{"formula": "Mg₃B₆C₈", "sg": "C2/c", "case": "(010) surface", "xc": "ML-r2SCAN", "meta-GGA (r2SCAN) adsorption energy for *H [eV]": -0.62}
{"formula": "CoPd₂S₂", "sg": "Ibam", "case": "(010) surface", "xc": "ML-r2SCAN", "OH adsorption energy using the regularized-restored SCAN (r²SCAN) functional [eV]": 0.89}
{"formula": "La5ZrN4", "sg": "C2/m", "case": "(11-2) surface", "xc": "ML-r2SCAN", "meta-GGA (r2SCAN) adsorption energy for *F [eV]": -3.30}
{"formula": "Sc₂PdPt", "sg": "Fm3̄m", "case": "(331) surface", "xc": "ML-r2SCAN", "CO adsorption energy using the regularized-restored SCAN (r²SCAN) functional [eV]": -1.56}
{"formula": "La6NiBi2", "sg": "P-62m", "case": "(11-21) surface", "xc": "ML-RPBE", "O adsorption energy (RPBE) [eV]": -3.31}
{"formula": "BaSr2Ir", "sg": "Cmcm", "case": "(100) surface", "xc": "ML-r2SCAN", "meta-GGA (r2SCAN) adsorption energy for *H [eV]": -0.80}
{"formula": "BaLu₂Se₄", "sg": "Cmcm", "case": "(010) surface", "xc": "ML-RPBE", "N adsorption energy (RPBE) [eV]": 1.84}
{"formula": "Fe₃Pd₈", "sg": "C2/m", "case": "(113) surface", "xc": "an ML model of the study of adsorption in HSE06+D4 (starting from r²SCAN's structures)", "adsorption energy of sulfur from HSE06 with the D4 dispersion correction [eV]": -1.79}
{"formula": "Ni₅Cu₄", "sg": "I4/mmm", "case": "(110) surface", "xc": "ML-RPBE", "C adsorption energy (RPBE) [eV]": 2.03}
{"formula": "VPt₆Sn", "sg": "P4/mmm", "case": "(101) surface", "xc": "ML-BEEF-vdW, on RPBE's structures", "H adsorption energy (BEEF-vdW) [eV]": -0.36}
{"formula": "Zr6Sn2C", "sg": "P21/c", "case": "(100) surface", "xc": "ML-r2SCAN", "meta-GGA (r2SCAN) adsorption energy for *O [eV]": -3.28}
{"formula": "Pr₂Ni₅B₄", "sg": "R3", "case": "(0001) surface", "xc": "ML-r2SCAN", "H₂O adsorption energy using the regularized-restored SCAN (r²SCAN) functional [eV]": -0.97}